Estimated by a model fitted to DFT

At the ML-predicted r2SCAN+rVV10 level, Pm-3m YPt3(111) on I4/mmm In(101) shows a work of separation of 2.47 J/m².